GaW7 (space group P4/mmm), gallium–tungsten anti-site defect pair, charge: 0 | ML-r2SCAN | site-exchange energy for two neighboring atoms: 1.63 eV
Ni3MoO6 (space group R3), nickel–molybdenum anti-site defect pair, charge: 0 | ML-r2SCAN | site-exchange energy for two neighboring atoms: 2.44 eV